Neural-network predictions for known or invented materials (not calculations)

Compound; Symmetry; Method; Electron effective mass m* [mₑ]
La9Al3VCr2Se21; P-1; ML-r2SCAN+rVV10; 7.7
Ba2CaP2; Cmc21; ML-r2SCAN+rVV10; 0.54
K5PdAgO2; P4/mmm; ML-r2SCAN+rVV10; 0.98
C6F2CaO4S; Cc; ML-r2SCAN+rVV10; 4.6
Mg(OH)2; R-3m; ML-DFT (r2SCAN); 0.47
Li3Cu3Br4Cl8; P1; ML-r2SCAN+rVV10; 1.63
KLiZrS3; P21/m; ML-DFT (r2SCAN); 1.06
Ca3MoO6; P63; ML-DFT (r2SCAN); 4.2